Learned estimates of DFT results for known or invented materials:

crystal & space group & case & method & remark & result \\
\hline
monolayer WSe2 on Sb(01-12) & - & - & ML-r2SCAN+rVV10 with HSE06 band edges & this method failed a lab check & n-type barrier height 0.8 eV \\
MnCr$_{2}$O$_{8}$(0001) surface & P-3 & from the bulk band edges & ML-HSE06 hybrid DFT & - & IP 9.7 eV \\
B$_{2}$AlSb$_{3}$ & I-4m2 & interstitial boron, in the growth that favours it most & ML-r2SCAN+rVV10 with HSE06 band edges & further charges may be stable & formation energy (E$_{F}$ = E$_{g}$/2) 3.9 eV \\
Sn$_{2}$IrO$_{6}$ & Pbcn & - & ML-r2SCAN meta-GGA & - & κ$_{L}$ (avg., isotopically pure, 300 K, r2SCAN-BTE) 18 W m-1 K-1 \\
tin (Sn) & P6$_{3}$/mmc & Sr at infinite dilution & ML-r2SCAN meta-GGA & - & ΔH$_{sol}$ (elemental solute reference) -0.5 eV \\
Sc$_{3}$Rh$_{7}$Ta$_{2}$(10-14) surface & R-3m & - & ML-r2SCAN meta-GGA & - & surface energy γ 2.1 J/m2 \\
amorphous Ti48Se40Te12 & - & - & ML-r2SCAN+rVV10 & a learned potential made the glass & formation energy relative to the pure elements -0.9 eV atom⁻¹ \\
Ni$_{3}$Be$_{2}$ & P4/mmm & - & ML-DFT (PBEsol) & - & rigidity modulus 112 GPa \\
Li$_{2}$Mg$_{4}$(O$_{2}$)$_{5}$(20-3) surface & C2/m & - & ML-r2SCAN meta-GGA & - & IP 5.2 eV \\
Sr3Al2As4 & C2/c & Si on Al's site & ML-r2SCAN+rVV10 with HSE06 band edges & further charges may be stable & transition level ε(+1/0) measured from the VBM 1.5 eV \\
MgBe4CuSi4O14 & C2 & - & ML-HSE06 hybrid DFT & - & high-frequency dielectric constant ε$_{∞}$ 2.8 \\
RbSmSeS & R-3m & - & ML-HSEsol & without LO-TO splitting & highest optical phonon frequency at Γ 250 cm-1 \\
Hf2BaN & P63/mmc & - & ML-r2SCAN meta-GGA & - & plasma energy ħω_p 3.3 eV \\
CuGa$_{2}$Si$_{2}$ & P-4m2 & - & ML-r2SCAN meta-GGA & - & plasma energy ħω_p 5.9 eV \\
ordered RbI$_{0.25}$Cl$_{0.75}$ & I4/mmm & - & ML-r2SCAN+rVV10 & - & rigidity modulus 8 GPa \\
interface between Cu(111) and LaInO$_{3}$(100) (orthorhombic perovskite structure) & - & - & ML-r2SCAN+rVV10 & this method failed a lab check & work of separation 1.4 J/m2 \\